Surrogate-model predictions

Formula  Method  Remark  Work of separation [J m-2]
Mo2GaC(10-12) [P6_3/mmc]/BAsO4(100) [I-4] junction  surrogate r2SCAN+rVV10  this method failed a lab check: work of separation  1.3
SrHg(100) [Pm-3m]/Co2AlSi2(0001) [P-3m1] junction  surrogate r2SCAN+rVV10  -  2.3
I4/mmm MoSi2(001) on Im-3m W(110)  surrogate r2SCAN+rVV10  -  4.7
Tl(0001) [P6_3/mmc]/Os(10-11) [P6_3/mmc] junction  surrogate r2SCAN+rVV10  -  2.6
Ia-3 La2O3(110) on P21/c Pb2O3(100)  surrogate r2SCAN+rVV10  -  1.5
ZrN(100) [Fm-3m]/Ca(100) [Fm-3m] junction  surrogate r2SCAN+rVV10  -  0.9
Rh(001)/La-terminated X1 oxyorthosilicate-structured La2SiO5(010)  surrogate r2SCAN+rVV10  this method failed a lab check: a work of adhesion's change between two substrates  1.3
PtIn2(111) [Fm-3m]/ZnSiO3(100) [C2/c] junction  surrogate r2SCAN+rVV10  this method failed a lab check: work of separation  1.3
ZrN(100) [Fm-3m]/Y2Si2O7(110) [C2/m] junction  surrogate r2SCAN+rVV10  this method failed a lab check: work of separation  1.3
P63/mmc MnSb(10-10) on Cmcm CaTi2O4(010)  surrogate r2SCAN+rVV10  -  1.2
SrPd2(100) [Fd-3m]/Pt(100) [Fm-3m] junction  surrogate r2SCAN+rVV10  -  3.6
P-3m1 Ta2C(01-11) on Fm-3m Rh(111)  surrogate r2SCAN+rVV10  -  5